# Neural-network predictions for materials that may not exist

When K3OsNb2O6(BO3)2 in Pmmn is calculated with ML-r2SCAN, the estimated bandgap energy is 0.9 eV.
We ran ML-r2SCAN with HSE06 band edges on N on Ge's site in Ge5Si11 in Cm (remark: further charges may be stable) and found that its trap level E_t − E_v (+1/0) is 0.1 eV.
When the (11-20) surface of Cd4MnTe5 in R3m is calculated with ML-r2SCAN, the E_ads of H2O (r2SCAN) is -0.8 eV.
We ran ML-HSE06 on a learned potential's paths on Be interstitial migration in BeHPO4·H2O in P1 (ion charge: 2, path: the easiest) and found that its activation energy for migration is 0.7 eV.
When CrSb(10-10) covered by ScPd3(100) is calculated with ML-r2SCAN+rVV10 (remark: this method failed a lab check), the ideal work of separation is 2.7 J/m².
When Mg12RuAl3 in Pmmm is calculated with ML-r2SCAN, the free-carrier plasma frequency is 4.4 eV.
We ran ML-r2SCAN on Li3Ag3SbAsO8 in P1 and found that its clamped-ion permittivity ε_∞ computed with the r2SCAN functional is 4.2.
We ran ML-r2SCAN+rVV10 on the (1 0 1) surface plane of KCa2InTe4 in I-42m and found that its surface energy is 0.4 J/m².